According to ML-DFT-r2SCAN, BaLa8Co4 (I4/m) has a modulus of rigidity of 9.5 GPa.